Every entry in this file is a machine-learned estimate of what the listed functional would return, not a calculated or measured result. Some random noise has been added.

As for the CuAu(101)/tugarinovite-type WO2(100) junction incorporating Si at an areal density of 9.4 nm^-2 (remark: this method has passed no lab check, and failed one on pairs that react), the interfacial work of separation (both surfaces relaxed, impurity retained by the one that binds it more strongly) with ML-predicted r2SCAN+rVV10 comes out at 1.68 J/m2.
Checked the ML-predicted HSE06 complex binding energy (sum of the two neutral formation energies minus that of the neutral pair) for Re on the Ge sublattice adjacent to one B atom in place of a host Si atom in SiGe (F-43m) and got 0.8 eV.
The predicted binding energy (neutral pair relative to its separate neutral parts, positive if bound) for SiGe (F-43m) containing substitutional vanadium on the Si site and the Cr-on-Ge substitution as nearest neighbours, using ML-predicted HSE06, is 3.0 eV.
The ML-predicted HSE06 number for the interstitial binding energy (relative to the existing neutral cluster and a distant neutral interstitial, positive if bound) of the defect in Si made by adding the Hf interstitial to a monovacancy with four Al substituted in its first shell is 1.7 eV.
Our ML-predicted r2SCAN estimate of the interfacial work of separation for Cu(001) bonded to V-ended 211 MAX-type V2AlC(0001) with 11.9 atoms of B per square nanometre in between (remark: not checked against measurements) is about 3.26 J/m2.
